In place of calculations or measurements, all entries below give a machine-learned model's estimate of what the named method would yield. Some random noise has been added.

The surrogate HSE06 functional places the attachment energy (one extra neutral interstitial joining a neutral cluster, positive if bound) for interstitial Ta added to a monovacancy with four Te substituted in its first shell in germanium at 1.2 eV.
Surrogate HSE06 predicts the pair dissociation energy (energy needed to split the neutral pair into isolated neutral defects) for substitutional Re on the Ge site with the Cd_Ge substitutional defect as its nearest neighbour in Ge to be about -0.1 eV.
With exchange and correlation described by surrogate HSE06, the pair dissociation energy (energy needed to split the neutral pair into isolated neutral defects) for the Ga_Ge substitutional defect and the Na-on-Ge substitution side by side in SiGe (F-43m) is about 0.78 eV.
Entry for a single F interstitial and an interstitial Nb atom on neighbouring sites in SiGe (remark: all defects neutral): surrogate HSE06 pairwise binding energy = 1.1 eV.
This section concerns one Fe atom in an interstitial position next to substitutional Sn on the Ge site in SiGe (F-43m), whose binding energy (energy released when two neutral defects form a neutral pair) in surrogate HSE06 is 0.46 eV.
System: a single Ni atom replacing Si as a nearest neighbour of a single Y atom replacing Ge in SiGe, ordered as zinc blende (the real alloy is random); functional: surrogate HSE06; neutral-pair binding energy: about 2.3 eV.
Applied to a monovacancy paired with an interstitial Cu atom at nearest-neighbour distance in silicon, surrogate HSE06 gives the neutral-state binding energy as about 3.3 eV.
When one Ga atom in place of a host Si atom in the first coordination shell of one Ba atom in place of a host Ge atom in SiGe is treated with surrogate HSE06, the pair binding energy (energy of the isolated neutral defects minus that of the neutral pair) is 0.92 eV.
According to surrogate HSE06, the pair binding energy for Si (Fd-3m) containing an extra F atom between lattice sites and substitutional Sc as nearest neighbours (remark: all defects neutral) equals 1.8 eV.
For the pair binding energy (neutral charge states, negative if unbound) of the Ag_i defect paired with Bi occupying one Si site at nearest-neighbour distance in Si (Fd-3m), surrogate HSE06 yields 0.3 eV.
Here the total cluster binding energy for a single S2BV defect in Ge (Fd-3m) (remark: all defects neutral) is given by surrogate HSE06 as 4.6 eV.
